Predictions of a model fitted to DFT for materials that may not exist.

| Formula | Method | Interface energy [J/m²] |
|---|---|---|
| Cd2SeTe (110)–Nb4N5 interface | ML-r2SCAN | 1.4 |
| c-BN (110)–Sc interface | ML-r2SCAN | 0.3 |
| AlGaN2 (000-1)–HfRu interface | ML-r2SCAN | 1.5 |
| Ti2Ga3 on AlN(000-1) | ML-r2SCAN | 2.1 |
| AlP (001)–Sc3RuC4 interface | ML-r2SCAN | 0.0 |
| GaN (0001)–Mo3S4 interface | ML-r2SCAN | 1.6 |
| VIr on GaP(001) | ML-r2SCAN | 1.0 |
| Si (110)–Hf5Si3 interface | ML-r2SCAN | 1.0 |
| Sr on CdS(0001) | ML-r2SCAN | -4.8 |
| HfGe2 on ZnTe(001) | ML-r2SCAN | 0.4 |
| Ge (001)–TiPdGe interface | ML-r2SCAN | 1.0 |
| 4H-SiC (000-1)–Y3Si5 interface | ML-r2SCAN | 1.6 |
| ZnSe (001)–C49-TiSi2 interface | ML-r2SCAN | 0.5 |
| InP (110)–Cu3Se2 interface | ML-r2SCAN | 0.3 |
| AlN (0001)–Ti3Cu4 interface | ML-r2SCAN | 1.8 |
| diamond (110)–ZrNi2Ga interface | ML-r2SCAN | 3.7 |
| CdS (10-10)–Ca2In interface | ML-r2SCAN | -2.6 |
| Si (001)–AuAl2 interface | ML-r2SCAN | 1.1 |
| c-BN (001)–Sb interface | ML-r2SCAN | 4.7 |
| c-BN (110)–Sc5Si3 interface | ML-r2SCAN | 2.5 |
| Si (001)–Pd2Ga interface | ML-r2SCAN | 0.4 |
| Sb on InAlP2(001) | ML-r2SCAN | 0.6 |
| InAlAs2 (110)–ScB2 interface | ML-r2SCAN | 1.1 |
| β-Ga2O3 (100)–Mo3Ge interface | ML-r2SCAN | 1.7 |